Estimates for ideal, clean interfaces

monoclinic Hf₂Te(100)/orthorhombic CrB(111) interface by ML-estimated r2SCAN+rVV10 → work of separation W_sep 2.72 J/m²
Fm-3m Ir(110) on Pm-3m ZrRu(111) by ML-estimated r2SCAN+rVV10 → work of separation W_sep 5.59 J/m²